# Predictions of a model fitted to DFT for possibly hypothetical materials (not calculations)

[ML-r²SCAN+rVV10] BaGe2NbN5 (P212121, #19) (remark: without LO-TO splitting): highest optical phonon frequency at Γ = 954 cm⁻¹
[ML-DFT (r2SCAN)] Dy2Sn2GeO7 (P-421m, #113) (remark: without LO-TO splitting): highest optical phonon frequency at Γ = 798 cm⁻¹
[ML-r²SCAN+U] Fe4Cu3AgO8 (Pna21) (remark: without LO-TO splitting): highest optical phonon frequency at Γ = 725 cm⁻¹
[ML-DFT (r2SCAN)] La2Gd2Al4O11F2 (P-1, #2) (remark: without LO-TO splitting): highest optical phonon frequency at Γ = 796 cm⁻¹
[ML-DFT (r2SCAN)] Sn2SeO6 (P-1) (remark: without LO-TO splitting): highest optical phonon frequency at Γ = 784 cm⁻¹
[ML-DFT (r2SCAN)] Y2Mo2O9 (P21/c, #14) (remark: without LO-TO splitting): highest optical phonon frequency at Γ = 933 cm⁻¹
[ML-r²SCAN+rVV10] MgCdIn4Sn2Sb4As4 (I-42m) (remark: without LO-TO splitting): highest optical phonon frequency at Γ = 261 cm⁻¹
[ML-r²SCAN+rVV10] CaGa2Te4 (Cccm, #66) (remark: without LO-TO splitting): highest optical phonon frequency at Γ = 244 cm⁻¹
[ML-r²SCAN+rVV10] BaLiAs (Pm-3n) (remark: without LO-TO splitting): highest optical phonon frequency at Γ = 309 cm⁻¹
[ML-DFT (r2SCAN)] RbMg3CuH8 (P21/c, #14) (remark: without LO-TO splitting): highest optical phonon frequency at Γ = 1690 cm⁻¹
[ML-DFT (r2SCAN)] Sc3Zn2SnSbO10 (R3, #146) (remark: without LO-TO splitting): highest optical phonon frequency at Γ = 668 cm⁻¹
[ML-r²SCAN+rVV10] Sb5Mo3W2O5F45 (P-1) (remark: without LO-TO splitting): highest optical phonon frequency at Γ = 1073 cm⁻¹
[ML-r²SCAN+rVV10] Bi2SbAsO8 (P-1, #2) (remark: without LO-TO splitting): highest optical phonon frequency at Γ = 763 cm⁻¹
[ML-r²SCAN+U] Pb3ZrO4 (P21/c, #14) (remark: without LO-TO splitting): highest optical phonon frequency at Γ = 622 cm⁻¹
[ML-r²SCAN+rVV10] Li7Te2As7Se14S5 (P63/mmc, #194) (remark: without LO-TO splitting): highest optical phonon frequency at Γ = 438 cm⁻¹
[ML-r²SCAN+rVV10] AgCdTe2 (I-42d) (remark: without LO-TO splitting): highest optical phonon frequency at Γ = 169 cm⁻¹